Provenance: each value below was estimated by a machine-learned model emulating the named method, and none was calculated or measured. Some random noise has been added.

The value we adopt for the ML-estimated HSE06 defect-pair binding energy of Zr at a site normally held by Si next to the Ge_Si substitutional defect in 3C-SiC (remark: all defects neutral) is 0.06 eV.
With exchange and correlation described by ML-estimated HSE06, the total vacancy-dopant binding energy for a vacancy whose nearest neighbours include two Ga and one N in silicon (remark: all defects neutral) is 4.8 eV.
Based on ML-estimated HSE06, the interstitial binding energy (relative to the existing neutral cluster and a distant neutral interstitial, positive if bound) for Si containing the Cu interstitial attached to a vacancy whose nearest neighbours include one Te is estimated at 3.48 eV.
The relaxed work of separation obtained with ML-estimated r2SCAN+rVV10 for a film of Ru(0001) on baryte-type BaSO4(100) with N impurities at 1.1e15 cm⁻² at the interface (remark: this method failed a lab check: a work of adhesion's change between two substrates) is 0.52 J/m².
What does ML-estimated r2SCAN give for the interface segregation energy of interstitial B in the interfacial region of Li/SiGe(001) (remark: an idealized interface)? -3.0 eV.
Checked the ML-estimated HSE06 defect binding energy (pair and separate parts all uncharged, positive means bound) for a pair of adjacent defects in θ-Al2O3 comprising H substituting for O and an extra Li atom between lattice sites and got 2.5 eV.
The ML-estimated HSE06 functional places the complex binding energy (sum of the two neutral formation energies minus that of the neutral pair) for a defect pair in GaAs (F-43m) with a single H interstitial next to the P-on-Ga substitution at 1.4 eV.
Method: ML-estimated HSE06; property: pair binding energy; structure: the nearest-neighbour pair of Cu at a site normally held by Sr and the Ti vacancy in SrTiO3 (I4/mcm) (remark: all defects neutral); value: 1.32 eV.
We report the ML-estimated HSE06 neutral-pair binding energy (positive when the pair is more stable than its separate neutral parts) for an adsorbed Nb atom adjacent to one Zr atom adsorbed on the sheet in monolayer MoSe2 as 2.4 eV.
The short answer is that the ML-estimated HSE06 association energy (energy released on pairing, with all species neutral) for one Sn atom in place of a host Y atom in the first coordination shell of an interstitial F atom in Y2O3 is about 4.09 eV.
We report the ML-estimated HSE06 neutral-pair binding energy (positive when the pair is more stable than its separate neutral parts) for Ru at an interstitial site directly beside Ca occupying one Si site in SiGe, ordered as zinc blende (the real alloy is random) as 2.5 eV.
Evaluating the pair binding energy for a single O atom replacing Ge adjacent to interstitial N in SiGe, ordered as zinc blende (the real alloy is random) (remark: all defects neutral) with ML-estimated HSE06 gives 2.6 eV.
The complex binding energy (sum of the two neutral formation energies minus that of the neutral pair) obtained with ML-estimated HSE06 for a complex of B at an interstitial site and an interstitial Mn atom at nearest-neighbour separation in ZnS (F-43m) is about 3.1 eV.
Our ML-estimated HSE06 estimate of the pair binding strength (energy by which the neutral pair lies below its separate neutral constituents) for the Mn_i defect adjacent to interstitial Ag in Si (Fd-3m) is about 0.99 eV.
The predicted interfacial segregation energy (energy at the preferred interface site, taking the semiconductor interior as zero) for the N_Si substitutional defect sitting between the Ga film and the Si(001) surface (remark: an idealized interface), using ML-estimated r2SCAN, is -2.00 eV.
